Machine-learning estimates, not calculations

According to ML-estimated r2SCAN+rVV10, α-BiTaO$_4$(010) with a MAX-phase Zr$_2$InN(0001) overlayer (remark: this method failed a lab check: work of separation) has a work of separation of 2.48 J/m².
At the ML-estimated r2SCAN+rVV10 level, a titanium aluminide (101)/diniobium carbide (01−11) stack (remark: this method has passed no lab check, and failed one on pairs that react) shows a work of separation of 3.75 J/m².
At the ML-estimated r2SCAN+rVV10 level, hexagonal SrAgP(10-10) with a cubic lithium antimonide (111) overlayer shows a work of separation of 0.94 J/m².
At the ML-estimated r2SCAN+rVV10 level, CsCl-type TbZn(110) with a monoclinic Ta$_6$S(10-1) overlayer shows a work of separation of 2.96 J/m².
At the ML-estimated r2SCAN+rVV10 level, fluorite calcium fluoride (110) with a monoclinic CuNbO$_3$(110) overlayer shows a work of separation of 0.73 J/m².
According to ML-estimated r2SCAN+rVV10, tetragonal BaCu$_2$O$_2$(100) with a wurtzite-derived Zn$_2$PN$_3$(100) overlayer has a work of separation of 1.62 J/m².
At the ML-estimated r2SCAN+rVV10 level, Pm-3m NdZn(110) on P2/c InNbO4(110) (remark: this method failed a lab check: work of separation) shows a work of separation of 2.39 J/m².
At the ML-estimated r2SCAN+rVV10 level, hcp osmium(10-10) with a tetragonal Ba$_2$Nb$_5$O$_9$(001) overlayer shows a work of separation of 2.61 J/m².
At the ML-estimated r2SCAN+rVV10 level, cubic Ba$_3$SnO(110) with a fcc palladium(110) overlayer shows a work of separation of 2.62 J/m².
At the ML-estimated r2SCAN+rVV10 level, a titanium(0001)/baddeleyite-structured zirconia(001) stack (remark: this method failed a lab check: a work of adhesion's change between two substrates) shows a work of separation of 3.09 J/m².
At the ML-estimated r2SCAN+rVV10 level, cuprite cuprous oxide (110) with a body-centered tetragonal indium(110) overlayer (remark: this method failed a lab check: work of separation) shows a work of separation of 1.62 J/m².
At the ML-estimated r2SCAN+rVV10 level, rock-salt indium monotelluride (100) with a tetragonal CoGa$_3$(100) overlayer shows a work of separation of 1.2 J/m².
According to ML-estimated r2SCAN+rVV10, a scandium(0001)/Sr-terminated strontium hafnate (101) stack (remark: this method failed a lab check: a work of adhesion's change between two substrates) has a work of separation of 1.53 J/m².
At the ML-estimated r2SCAN+rVV10 level, Pnma Pt3Ge2(100) on Pnnm Pd2B(110) shows a work of separation of 2.81 J/m².
According to ML-estimated r2SCAN+rVV10, a magnesium(0001)/potassium bromide (110) stack (remark: this method failed a lab check: a work of adhesion's change between two substrates) has a work of separation of 0.26 J/m².
According to ML-estimated r2SCAN+rVV10, rhombohedral Ti$_5$Al$_2$C$_3$(0001) with a L12 ScRh$_3$(111) overlayer has a work of separation of 4.96 J/m².